Output of a DFT surrogate for known or invented materials:

We ran ML-r2SCAN on the (332) surface of Hf4Ir3 in I-43d and found that its surface energy is 1.9 J/m2.

We ran ML-r2SCAN+rVV10 on rhombohedral N3O3F3(12-32) surface in R-3 and found that its surface energy is 0.1 J/m2.